Estimated by a model fitted to DFT

HfN(100) [Fm-3m]/MoP2(010) [Cmc21] | surrogate r2SCAN+rVV10 | work of separation: 2 J/m^2
MoO2(100) [P42/mnm]/CdAs2O6(10-11) [P-31m] | surrogate r2SCAN+rVV10 (remark: this method failed a lab check: work of separation) | work of separation: 0.3 J/m^2
Ti2AlN(0001) [P63/mmc]/TaSi2(0001) [P6422] | surrogate r2SCAN+rVV10 | work of separation: 4.9 J/m^2
SnO2(100) [P42/mnm]/BeTe(110) [F-43m] | surrogate r2SCAN+rVV10 | work of separation: 1.1 J/m^2
LaRu2(111) [Fd-3m]/SiO2(10-10) [P3221] | surrogate r2SCAN+rVV10 (remark: this method failed a lab check: work of separation) | work of separation: 3.1 J/m^2
AuSn(10-11) [P63/mmc]/Pb(111) [Fm-3m] | surrogate r2SCAN+rVV10 | work of separation: 1.3 J/m^2
Fm-3m Co2MnSi(110) on I4/mmm In(101) | surrogate r2SCAN+rVV10 | work of separation: 2.2 J/m^2
SrMg(110) [Pm-3m]/SrS(100) [Fm-3m] | surrogate r2SCAN+rVV10 (remark: this method failed a lab check: work of separation) | work of separation: 0.5 J/m^2
P21/m Pt6Si5(001) on F-43m BAs(110) | surrogate r2SCAN+rVV10 (remark: this method failed a lab check: work of separation) | work of separation: 2.3 J/m^2
Ga(010) deposited on SnO2(101) | surrogate r2SCAN+rVV10 (remark: this method failed a lab check: a work of adhesion's change between two substrates) | work of separation: 2 J/m^2
P63mc AlN(10-10) on C2/m MnPS3(001) | surrogate r2SCAN+rVV10 | work of separation: 0.6 J/m^2
PdGe(011) [Pnma]/TaB2(0001) [P6/mmm] | surrogate r2SCAN+rVV10 | work of separation: 3.3 J/m^2
Ta3Al2C(100) [P4132]/TaB(010) [Cmcm] | surrogate r2SCAN+rVV10 | work of separation: 6 J/m^2
I4/mmm VNi3(001) on Pna21 CdP2(010) | surrogate r2SCAN+rVV10 (remark: this method failed a lab check: work of separation) | work of separation: 2.7 J/m^2
Nb5Se4(100) [I4/m]/ThN(100) [Fm-3m] | surrogate r2SCAN+rVV10 | work of separation: 0.8 J/m^2
P6222 TaGe2(10-10) on P-3m1 HfTe2(0001) | surrogate r2SCAN+rVV10 | work of separation: 1 J/m^2
Mg(0001) on NbN(110) (rock salt structure) | surrogate r2SCAN+rVV10 (remark: this method has passed no lab check, and failed one on pairs that react) | work of separation: 2.3 J/m^2
P-6m2 TaN(10-10) on I-42d CuAlTe2(110) | surrogate r2SCAN+rVV10 (remark: this method failed a lab check: work of separation) | work of separation: 0.7 J/m^2
Pt(111) on TaSi2(10−11) (C40 structure) | surrogate r2SCAN+rVV10 (remark: this method has passed no lab check, and failed one on pairs that react) | work of separation: 4.4 J/m^2
CaAg(001) [Cmcm]/MgAu(111) [Pm-3m] | surrogate r2SCAN+rVV10 | work of separation: 1.8 J/m^2
P63/mmc NiSb(10-11) on Cmmm BiTi8O7(010) | surrogate r2SCAN+rVV10 | work of separation: 2 J/m^2
C2 Ni5Ge3(100) on R-3m RbDyO2(0001) | surrogate r2SCAN+rVV10 (remark: this method failed a lab check: work of separation) | work of separation: 0.6 J/m^2
Ag(111) deposited on MoSi2(110) | surrogate r2SCAN+rVV10 (remark: this method has passed no lab check, and failed one on pairs that react) | work of separation: 2.2 J/m^2
TiAl3(001) [I4/mmm]/Nd2O2Se(01-11) [P-3m1] | surrogate r2SCAN+rVV10 (remark: this method failed a lab check: work of separation) | work of separation: 1.6 J/m^2
Cu2GeTe3(010) [Imm2]/Ti3AlC(100) [Pm-3m] | surrogate r2SCAN+rVV10 | work of separation: 2.1 J/m^2
Fm-3m Rh(111) on P42/mnm SnO2(110) | surrogate r2SCAN+rVV10 (remark: this method failed a lab check: work of separation) | work of separation: 1.8 J/m^2
Ti8Se3(001) [C2/m]/BN(0001) [P63/mmc] | surrogate r2SCAN+rVV10 (remark: this method failed a lab check: work of separation) | work of separation: 0.6 J/m^2
YMg(100) [Pm-3m]/Cr5B3(001) [I4/mcm] | surrogate r2SCAN+rVV10 | work of separation: 3.9 J/m^2
ScSe(100) [Fm-3m]/Ni3P(100) [I-4] | surrogate r2SCAN+rVV10 | work of separation: 2.3 J/m^2
Ce(001) deposited on AlF3(11−20) | surrogate r2SCAN+rVV10 (remark: this method failed a lab check: a work of adhesion's change between two substrates) | work of separation: 0.9 J/m^2
Ca4Sb2O(001) [I4/mmm]/InSb(110) [F-43m] | surrogate r2SCAN+rVV10 | work of separation: 0.4 J/m^2
Ca(001) on Nb2O5(100) (B-type pentoxide structure) | surrogate r2SCAN+rVV10 (remark: this method failed a lab check: a work of adhesion's change between two substrates) | work of separation: 2.7 J/m^2